| crystal | symmetry | method | remark | estimated minimum vertical band gap in the presence of SOC [eV] |
|---|---|---|---|---|
| K$_{2}$TeO$_{4}$ | P2$_{1}$/c | ML-HSE06 | - | 4.48 |
| Y15ScO24 | C2 | ML-HSE06 | - | 5.64 |
| ZnCdSe$_{2}$ | Pmc2$_{1}$ | ML-GW (G₀W₀@r2SCAN) | - | 2.09 |
| C18H18CuBr6NaO2S6 | P-1 | ML-r2SCAN+rVV10 | - | 0.57 |
| InTl$_{2}$Na$_{3}$O$_{6}$ | C2/m | ML-HSE06 | - | 2.31 |
| KSrNb2O6F | Immm | ML-GW (G₀W₀@r2SCAN) | - | 4.89 |
| UCa$_{3}$N$_{4}$ | Fmm2 | ML-HSE06 | - | 2.44 |
| Tl$_{2}$MgNa$_{2}$BaBr$_{8}$ | Cc | ML-HSE06 | - | 4.23 |
| tetragonal BiF8NaPd2 | I422, #97 | ML-r²SCAN | - | 1.33 |
| PbLi$_{2}$Fr$_{2}$O$_{4}$ | C2/m | ML-r²SCAN | - | 1.94 |
| GaLiCs$_{2}$P$_{2}$ | Ibam | ML-r2SCAN+rVV10 | - | 1.63 |
| DySeI | Pmmn | ML-HSE06 | 4f levels left out | 2.94 |
| NbCu$_{3}$O$_{4}$ | C2/c | ML-r²SCAN | - | 1.19 |
| Np$_{7}$EuCs$_{21}$Cl$_{44}$ | P$\bar{4}$2m | ML-r2SCAN+rVV10 | - | 0.39 |
| K3Sr2PaO6 | C2/m | ML-HSE06 | - | 5.18 |
| HfMgBr$_{6}$ | R$\bar{3}$ | ML-r2SCAN+rVV10 | - | 3.33 |